| formula | symmetry | system | functional | remark | result |
|---|---|---|---|---|---|
| Ge18Te82 glass (at.%) | - | - | ML-r2SCAN+D3 | a learned potential made the glass | E_form 0.09 eV/atom |
| In0.1875Al0.6875Ga0.125As/AlAs on InAs(001) | - | - | ML-HSE06 + SOC | this method failed a lab check | valence band step from AlAs to In0.1875Al0.6875Ga0.125As 0.11 eV |
| Hf2Co3Zn2 | C2/m | - | ML-r²SCAN | - | free-carrier plasma frequency 2.99 eV |
| Na(110) in contact with Co2Si-structured Ni2Si(101) | - | - | ML-r2SCAN+rVV10 | this method failed a lab check | work of separation 1.55 J m⁻² |
| amorphous Mg30Si29Al26Zr15 oxynitride with 50% N | - | - | ML-r2SCAN+rVV10 | a learned potential made the glass | E_form -2.17 eV/atom |
| Ga2O3–Sc2O3–Y2O3–Al2O3 glass (74 mol% Ga2O3, 12 mol% Sc2O3, 10 mol% Y2O3, 4 mol% Al2O3) | - | - | ML-HSE06 | a learned potential made the glass | predicted gap with tail states 4.42 eV |
| Re3Nb/a-HfO2 gate stack | - | - | ML-r²SCAN | a learned potential made the glass | work of separation with slabs frozen at the interface geometry 3.03 J m⁻² |
| monoclinic Ag1 Lu1 O8 W2(001) slab | C2/m | from the bulk band edges | ML-r²SCAN | - | ionization potential (IP) 6.47 eV |